# Estimates from a network trained on simulations for real and hypothetical materials (not calculations)

ML-HSE06 hybrid DFT run on monoclinic Ca4MgZr2B4H6O18 (C2/m) finished: high-frequency polarizability α∞ = 34.8 Å³ per formula unit
ML-HSE06 hybrid DFT run on Zn6TiO8 (Fm-3m) finished: high-frequency polarizability α∞ = 18.7 Å³ per formula unit